Surrogate-model predictions

[surrogate HSE06] hexagonal BN, diffusion of interstitial Lu, triply positive: migration barrier = 0.86 eV